formula	space group	theory	electron effective mass [m_0]
monoclinic WMgBa<sub>2</sub>O<sub>6</sub>	C2/m	ML-r2SCAN	1.3
rhombohedral SnCdRb<sub>2</sub>Cl<sub>6</sub>	R-3	ML-r2SCAN+rVV10	0.5
trigonal HfLiRbF<sub>6</sub>	P-31c	ML-r2SCAN	0.6
triclinic C<sub>8</sub>H<sub>6</sub>Sb<sub>2</sub>O<sub>2</sub>	P-1	ML-r2SCAN+rVV10	1.9
monoclinic In<sub>2</sub>PdSiSe<sub>6</sub>	P2/c	ML-r2SCAN+rVV10	1.2
monoclinic H<sub>28</sub>C<sub>33</sub>N<sub>7</sub>	P2<sub>1</sub>	ML-HSE06 with spin-orbit coupling where it matters, over all directions	7
double perovskite NbAlSr<sub>2</sub>O<sub>6</sub>	-	ML-r2SCAN+rVV10	1.1
monoclinic Pb<sub>2</sub>TiO<sub>9</sub>As<sub>2</sub>	C2/c	ML-r2SCAN	2.1
monoclinic AlBiTeO<sub>6</sub>	P2<sub>1</sub>/c	ML-r2SCAN	0.8
monoclinic BaGeSe<sub>2</sub>	C2/c	ML-r2SCAN+rVV10	0.5
orthorhombic Ni<sub>2</sub>Gd<sub>2</sub>O<sub>5</sub>	Pna2<sub>1</sub>	ML-r2SCAN+U	7
monoclinic NpBa<sub>2</sub>Cs<sub>2</sub>Se<sub>4</sub>	C2/m	ML-r2SCAN+rVV10	0.9
CaMgBi2F10	Cm	ML-r2SCAN	1.2
AgGa(SeO4)2	C2/m	ML-r2SCAN	0.4
monoclinic BiLi<sub>4</sub>Ba<sub>6</sub>O<sub>6</sub>F<sub>7</sub>	C2/m	ML-r2SCAN	2.1
triclinic Ag<sub>2</sub>ScYBr<sub>8</sub>	P-1	ML-r2SCAN+rVV10	2.5
monoclinic Hg<sub>3</sub>RbBr<sub>7</sub>	C2/m	ML-r2SCAN+rVV10	0.4
monoclinic TaHf<sub>2</sub>GdO<sub>8</sub>	C2/m	ML-r2SCAN	2.2
C24H38Cu4Cl6N4O4	P-1	ML-r2SCAN+rVV10	18
monoclinic ordered Cs0.5KRb0.5MgBr2Cl2	P21/c	ML-r2SCAN+rVV10	0.4
trigonal SnRhRbF<sub>6</sub>	P312	ML-r2SCAN	8
tetragonal HfAg<sub>4</sub>Se<sub>4</sub>	I-42m	ML-r2SCAN+rVV10	0.26
orthorhombic AuFr<sub>5</sub>H<sub>4</sub>	Immm	ML-r2SCAN+rVV10	0.5
trigonal BiRbAs<sub>3</sub>Se<sub>7</sub>	P3	ML-r2SCAN	0.8